These calculated values have been blurred a little, so none is exact

[approximate HSE06] polar orthorhombic HfO2, one F atom in place of a host O atom as a nearest neighbour of La on the Hf sublattice (remark: the host may rearrange around F_O–La_Hf(+2); the host may rearrange around La_Hf(+1)): complex binding energy for total charge +2 = 0.45 eV